compound & symmetry & system & method & remark & result \\
\hline
Nb3VGa2C2 & P3m1 & - & ML-DFT (r2SCAN) & - & shear modulus 116 GPa \\
LaCuNiAl & R3m & - & ML-DFT (r2SCAN) & - & Drude plasma frequency 4.60 eV \\
BL HfTe$_{2}$ & - & - & ML-r2SCAN+rVV10 & this method failed a lab check & work of separation W$_{sep}$ 0.310 J/m2 \\
WB/GaSb(110) interface & - & - & ML-DFT (r2SCAN) & - & interfacial energy γ 1.69 J/m2 \\
amorphous S31As14W9Te46 & - & - & ML-r2SCAN+rVV10 & a learned potential made the glass & ΔE$_{form}$ -0.04 eV per atom \\
PbTiO$_{3}$/YLuO$_{3}$ heterojunction on SrSnO$_{3}$(001) & - & - & an ML model of a dielectric-dependent hybrid + SOC & this method failed a lab check & ΔE$_{v}$ (PbTiO$_{3}$ relative to YLuO$_{3}$) 0.68 eV \\
cesium cadmium trichloride (CsCdCl$_{3}$) & P4/mbm, #127 & - & ML-r2SCAN+U and HSE06 & - & static k value 9.5 \\
PtF4 & Fdd2 & - & ML-hybrid DFT (HSE06) & - & estimated VBM–CBM gap 3.36 eV \\
cubic LaCd(100)/monoclinic TaON(100) & - & - & ML-r2SCAN+rVV10 & this method failed a lab check & W$_{sep}$ 2.50 J/m2 \\
amorphous Mg0.6Lu0.4O1.03N0.11 on 4H-SiC & - & - & ML-r2SCAN with hybrid band edges & a learned potential made the glass; this method failed a lab check & conduction-edge offset (barrier for electrons) -0.23 eV \\
Pt(111) on NaCl(001) & - & - & ML-r2SCAN+rVV10 with HSE06 band edges & - & n-type SBH 3.78 eV \\
Tl$_{3}$Mn$_{2}$Rb$_{6}$Po$_{4}$Br$_{27}$ & C2, #5 & - & ML-r2SCAN+rVV10 & - & CBM effective mass 1.80 m_e \\
IrSr$_{2}$LiO$_{6}$ & P2$_{1}$/c, #14 & V$_{O}$ (q = 0) center, at the O-rich extreme & ML-DFT (r2SCAN) & - & formation energy E$_{f}$ 0.90 eV \\
Al$_{5}$Li(021) slab & Cmcm, #63 & - & ML-DFT (r2SCAN) & - & surface energy 0.81 J/m2 \\
Nb$_{3}$RaO$_{6}$ & P$\bar{6}$2m, #189 & - & ML-DFT (r2SCAN) & - & shear modulus 58 GPa \\
Al$_{2}$Be$_{2}$SiO$_{7}$(001) slab & P2$_{1}$, #4 & from the bulk band edges & ML-hybrid DFT (HSE06) & - & VBM depth below vacuum 9.32 eV \\